Surrogate-model predictions

* LiGa(111) [Fd-3m] grown on CaMg2As2(0001) [P-3m1]: ML-predicted r2SCAN+rVV10 (remark: this method failed a lab check: work of separation) ideal work of separation 1.24 J/m²
* TaRuSb(100) [F-43m] grown on MgSe2(110) [Pa-3]: ML-predicted r2SCAN+rVV10 ideal work of separation 2.15 J/m²
* trinickel diselenide (10-11) [R32] grown on VFeSb(100) [F-43m]: ML-predicted r2SCAN+rVV10 (remark: this method failed a lab check: work of separation) ideal work of separation 2.35 J/m²
* molybdenum(110)/Zr-ended strontium zirconate (101) (orthorhombic perovskite type) stack: ML-predicted r2SCAN+rVV10 (remark: this method failed a lab check: a work of adhesion's change between two substrates) ideal work of separation 1.73 J/m²